Surrogate-model predictions for real and hypothetical materials (not simulated directly).

We ran ML-DFT-HSE06 on Ba2CaO3 (Fddd) and found that its predicted VBM–CBM gap is 3.65 eV.
We ran ML-DFT-r2SCAN on Sr2YAgS4 (P213) and found that its m_h* is 1.29 m0.
We ran ML-r²SCAN+U on MoSi2O6 (C2/c) and found that its m_h* is 5.6 m0.
When H2Mg3Ti6O16 (P21) is calculated with ML-DFT-r2SCAN, the E_f is -3.01 eV per atom.
When β-Al0.75Ga1.25O3/β-AlGaO3, coherently strained to (−201)-oriented β-Al0.5Ga1.5O3 is calculated with an ML model of a dielectric-dependent hybrid + SOC (remark: this method failed a lab check), the valence-band offset (β-Al0.75Ga1.25O3 minus β-AlGaO3) is 0.08 eV.
We ran ML-DFT-r2SCAN on Cu3Co in contact with a-SiO2 (remark: a learned potential made the glass; this method failed a lab check) and found that its EWF is 4.11 eV.
We ran ML-r²SCAN+rVV10 on amorphous Si-Al-O-N (cation ratio Si:Al = 82:18, N/(N+O) = 0.6) (remark: a learned potential made the glass) and found that its energy of formation is -1.78 eV per atom.
We ran ML-DFT-r2SCAN on the (110) surface of GeLa2Te4 (I-42d) and found that its specific surface energy is 0.37 J/m².
We ran ML-DFT-r2SCAN on Nd4Si2O7Te2S (I41/amd) (temp. 300 K) and found that its monoisotopic lattice thermal conductivity is 1.72 W m-1 K-1.
We ran ML-DFT-HSE06 on TaCo4Al5 (P4/mmm) and found that its E_f is -0.53 eV per atom.
When a neutral Ga vacancy in RhGa2 (P21/c) (Ga-rich) is calculated with ML-DFT-r2SCAN, the E_f is 1.76 eV.
We ran ML-DFT-PBEsol on the (0001) surface of Li2Y5N6 (R-3m) and found that its specific surface energy is 0.44 J/m².